Machine-learning estimates, not calculations

B4 ZnO, S–Co complex (S_{O}–Coᵢ)
functional: ML-HSE06
binding energy for EF at midgap (energy cost of separating the pair): 0.08 eV